Values estimated by a neural network for materials that may not exist

Li4ZnCuMo2S8 (P4122) by ML-r2SCAN shifted to the HSE06 gap -> long-wavelength limit of the optical refractive index n$_∞$ 3.02
TeO$_2$(101) with an Ir(001) overlayer by ML-r2SCAN+rVV10 (remark: this method failed a lab check) -> θ$_c$ 128 °
La2MoO6 (Cmce) by ML-r²SCAN -> average phonon frequency 327 cm⁻¹
Ni(111) on CaTiO3(001) (orthorhombic perovskite structure) by ML-r2SCAN+rVV10 -> interlayer distance at the interface 1.63 Å
amorphous Ge19In24Se57 by ML-r2SCAN+rVV10 (remark: a learned potential made the glass) -> average distance between bonded atoms 2.604 Å
tetragonal KSb$_2$O$_4$Cl (P4/mmm, tetragonal) by ML-HSE -> estimated spin-orbit-corrected direct band-gap energy 2.97 eV
triclinic Sc$_2$Te$_2$Ti$_2$O$_{13}$ (P-1, triclinic) by ML-r2SCAN with spin–orbit coupling -> linear-in-k valence-band spin-splitting parameter 0.0000 eV Å
monoclinic AgCd$_6$V$_3$NO$_{17}$ (Cm, monoclinic) by ML-r²SCAN -> energy of the lowest non-ferromagnetic order relative to the ferromagnetic state -3 meV per magnetic atom